# Values estimated by a neural network for real and hypothetical materials

LaFeRh3P in #191 by ML-r²SCAN (remark: probably metallic, and in good metals electrons carry most of the heat) → minimum lattice thermal conductivity 0.92 W/(m K)
LiPb2YCl8 in #10 by ML-r2SCAN+rVV10 → hole density of states mass 1.79 m_e